Within ML-r2SCAN, KRh3S5 in C2/m, #12 is found to have a hole effective mass of 2.03 m_e. a (40-3)-oriented V8PtCr2 surface in C2/m, #12 was studied in ML-r2SCAN, where its electron work function equals 4.35 eV. Ba4V7Fe3Ni3 in P2/m, #10 was studied in ML-r2SCAN, where its modulus of rigidity equals 18.4 GPa. Within ML-r2SCAN, V7InSbAs5 in I4cm, #108 is found to have an incompressibility of 92 GPa.